Rough figures, taken from calculations and perturbed at random

formula  symmetry  system  functional  result
monoclinic hafnium oxide  -  hafnium-site tungsten  approximate DFT-HSE06  (2+/+) level relative to the valence band maximum 2.81 eV
θ-alumina  C2/m  hydrogen–vacancy complex (H_{i}–V_{Al})  approximate DFT-HSE06  (0/-) level relative to the valence band maximum 0.76 eV